# Surrogate-model predictions for known or invented materials

compound  symmetry  functional  ρ(300 K) [μΩ cm]
Ti₃WAs₄  P6̄m2  ML-DFT (PBEsol)  40.7
Li₂Zn₂Cu₃Ge₂  I4/mmm  ML-DFT (PBEsol)  9.2
CaPdSr₄  Pmn2₁  ML-DFT (r2SCAN)  32.6
ZrNi₄Si₂  P4₂/mnm  ML-DFT (r2SCAN)  36.5
NiCuSc3  Cmcm  ML-DFT (PBEsol)  53
SrCaN  R3m  ML-DFT (r2SCAN)  10.6
Sc5NbN6  C2/m  ML-DFT (PBEsol)  16.0
YZr₃Ru₄  P2₁/m  ML-PBEsol + SOC  8.2
Zr6Be2Al5Si5  R32  ML-DFT (r2SCAN)  20.4
MnZn₁₅FeReAs  Pnma  ML-DFT (r2SCAN)  57
CuSi  Pm-3m  ML-DFT (PBEsol)  8.7
K₉Zr₆Nb₈Fe  P3m1  ML-DFT (r2SCAN)  51
Cu3Au-type NaPb₃  -  ML-DFT (PBEsol)  28.1
YCo2Si6  P63/mmc  ML-DFT (r2SCAN)  18.4
Nb₂RuGa₃  P6₃/mmc  ML-DFT (r2SCAN)  61
ZrZn₁₂  I4/mmm  ML-DFT (r2SCAN)  12.4